# Neural-network predictions for real and hypothetical materials (not calculations)

Calculations on monoclinic Fe5ZnO6 (space group P21) with ML-r2SCANh yield a formation energy of -1.5 eV/atom. Calculations on triclinic C8H10BrNO (space group P-1) with ML-HSE06 yield a predicted band gap E_g of 4.2 eV. With ML-r2SCAN+rVV10, we obtain for Tl3PaPt2Se6 (space group C2/m) a hole mass of 0.8 m_0. Calculations on the (101) surface of GdPaC2 (space group P2/m) with ML-r2SCAN yield a surface energy σ of 1.2 J/m². With ML-r2SCAN+rVV10, we obtain for the tetragonal BeCd3Te4(103) surface (space group I-42m) a valence band maximum below the vacuum level of 5.5 eV. Calculations on trigonal Pt8Sn6VScBa4 (space group P3m1) with ML-r2SCAN yield a B_0 of 77 GPa. With ML-r2SCAN, we obtain for rhombohedral MoIn6O12 (space group R-3) a mean κ_lat at room temperature with no phonon–isotope scattering (r2SCAN phonon BTE) of 2.3 W/(m K). Calculations on monoclinic W3Tb2O12 (space group C2/c) with ML-r2SCAN yield a B_0 of 84 GPa.